These calculated values have been blurred a little, so none is exact.

With the approximate HSE06 functional, the Eb (Fermi level at the host's own trapped hole's level, energy released on pairing) for an oxygen monovacancy complexed with a magnesium-on-indium substitution (V_{O}–Mg_{In}) in bixbyite In2O3 (remark: the host may rearrange around Mg_In(+1)) works out to 0.7 eV.
Using approximate HSE06, we find that the Eb ((Al_{Zr}–H_{i})⁺¹ from Al_{Zr}⁰ + H_{i}⁺¹, energy released on pairing) for Al on Zr's site next to interstitial H in monoclinic ZrO2 (P21/c) is about 0.2 eV.
As for a molybdenum monovacancy complexed with an oxygen-on-sulfur substitution (V_{Mo}–O_{S}) in 2H-MoS2 (remark: v_Mo(-3) may not be converged), the Eb (Fermi energy at the conduction band edge, energy released on pairing) with approximate HSE06 comes out at about 0.44 eV.
The short answer is that the approximate HSE06 Eb (Fermi energy at the conduction band edge, energy released on pairing) for a strontium-on-hafnium substitution complexed with a barium-on-hafnium substitution (Sr_{Hf}–Ba_{Hf}) in baddeleyite-type HfO2 is -0.72 eV.
At the approximate HSE06 level, the Eb (Fermi energy at the valence band edge, energy released on pairing) for a carbon-on-nitrogen substitution complexed with an aluminum-on-boron substitution (C_{N}–Al_{B}) in h-BN (P63/mmc) is 0.6 eV.
As for a chlorine-on-oxygen substitution complexed with a carbon-on-aluminum substitution (Cl_{O}–C_{Al}) in corundum (Al2O3) (remark: C_Al–Cl_O can rearrange into a lower defect), the Eb ((C_{Al}–Cl_{O})⁺¹ from C_{Al}⁰ + Cl_{O}⁺¹, energy released on pairing) with approximate r²SCAN comes out at 1.68 eV.
Note on a lithium-on-aluminum substitution complexed with a calcium-on-aluminum substitution (Li_{Al}–Ca_{Al}) in w-AlN (remark: the host may rearrange around Ca_Al–Li_Al(+1)): Eb ((Ca_{Al}–Li_{Al})⁺¹ from Ca_{Al}⁰ + Li_{Al}⁺¹, energy released on pairing) with approximate HSE06 is about 1.1 eV.
In approximate HSE06, the Eb ((Bi_{Si}–Sb_{Si})⁺² from Bi_{Si}⁺¹ + Sb_{Si}⁺¹, energy released on pairing) associated with an antimony substitutional complexed with a bismuth substitutional (Sb_{Si}–Bi_{Si}) in c-Si is -0.61 eV.
Going by approximate r²SCAN, the Eb ((F_{S}–Se_{S})⁺¹ from F_{S}⁺¹ + Se_{S}⁰, energy released on pairing) for a selenium-on-sulfur substitution complexed with a fluorine-on-sulfur substitution (Se_{S}–F_{S}) in molybdenite (MoS2) (P63/mmc) should be 0.34 eV.
In the approximate HSE06 description of a phosphorus substitutional complexed with a germanium substitutional (P_{C}–Ge_{C}) in diamond (C), the Eb (Fermi energy at the valence band edge, energy released on pairing) is -2.12 eV.
